{"formula": "trigonal La2Ti3O9(10-12) surface", "sg": "#164", "xc": "ML-r2SCAN meta-GGA", "IP [eV]": 6.5}
{"formula": "monoclinic SrSe2O5", "sg": "#14", "xc": "ML-r2SCAN meta-GGA", "formation energy per atom [eV/atom]": -1.6}